Estimates, from a fitted model

# ML-estimated bandgap [eV]; ML-estimated Debye temperature θ_D [K]
NaAl3Ta2S10 is 2.18 255
Hg3AsS3.9O0.1Cl is 2.43 162
K$_{4}$Cu$_{9}$Sb$_{4}$Se$_{12}$ is 1.38 185
Mg$_{2}$Ge$_{0.8}$Ba$_{0.2}$Se$_{4}$ is 2.18 246
Ba$_{2}$Al$_{6}$Hg$_{2}$Se$_{13}$ is 2.77 210
CsTbZnS$_{3}$ is 3.26 221
CaMgSnSe$_{4}$ is 1.84 221
Li$_{4}$Tl$_{2}$Ir$_{2}$CO$_{9}$ is 1.34 251
Li3Bi2Br9 is 2.72 149
RbCu$_{2}$Br$_{3}$ is 3.75 138
Be$_{0.14}$Al$_{0.86}$S is 2.99 396
MgAs$_{2}$ is 1.58 267
YB$_{5}$BrO$_{11}$ is 4.78 494
Eu$_{0.01}$O$_{4}$PY$_{0.99}$ is 8.57 557
Sr$_{2.8}$La$_{0.2}$Sn$_{0.77}$Bi$_{2.23}$Se$_{8}$ is 0.75 198
LiAl$_{0.1}$Ga$_{0.9}$Te$_{2}$ is 2.13 193
TiS$_{1.4}$Se$_{0.6}$ is 0.44 288
Ca$_{2}$Y$_{4}$Se$_{3}$O$_{14}$ is 4.68 392
Li2Cd3Te4O12 is 4.01 248
Sn$_{0.91}$In$_{0.09}$S is 1.09 218
Ba$_{3}$Be$_{2}$Br$_{4}$O$_{3}$ is 5.61 219
Tl$_{1.94}$Rb$_{0.06}$Te$_{3}$ is 0.63 113
Al0.8Y0.2N is 4.48 695
InSb7Se0.3S11.7 is 1.57 211